A fitted model's guesses for real and hypothetical materials

crystal; space group; theory; energy advantage of parallel spin alignment over the best alternative arrangement [meV per magnetic atom]
SrCa3Mn8O16; Pmn21, No. 31; ML-r2SCAN+U; -46